the Ni(001)–Li3PO4(110) interface was studied in ML-r2SCAN+rVV10 with HSE06 band edges, where its electron barrier equals 4.45 eV.
Within ML-r2SCAN+U, CaPr4O8 (calcium praseodymium oxide) (Cm) is found to have a mean electron mass of 1.62 m_e.
Within ML-r2SCAN+rVV10, the CuAu(101)–MoB(110) interface (remark: this method failed a lab check) is found to have a work of separation of 2.86 J/m².
Al and Cr on each other's sites in Cr3Al2Si (P4132) (charge: 0) was studied in ML-r2SCAN, where its energy to exchange two nearby atoms equals 0.69 eV.
the junction between InAs1−xPx (x = 0.375) and InxGa1−xAs (x = 0.3125), (001) orientation, at the in-plane lattice constant of InAs0.625P0.375 was studied in ML-HSE06 + SOC (remark: this method failed a lab check), where its electron barrier from the first layer into the second equals -0.06 eV.
GaN/Mg0.0625Zn0.9375O on GaN(0001) was studied in ML-HSE06 + SOC (remark: this method failed a lab check), where its hole barrier from the first layer into the second equals -0.05 eV.
Interstitial O in PbSO4 (Pbcn) was studied in ML-HSE06 (remark: further charges may be stable), where its transition level above valence band (0/-1) equals 2.13 eV.
Pd2Ti3O8 (palladium titanium oxide) (C2/m) was studied in ML-r2SCAN (remark: without LO-TO splitting), where its top optical phonon equals 705 cm-1.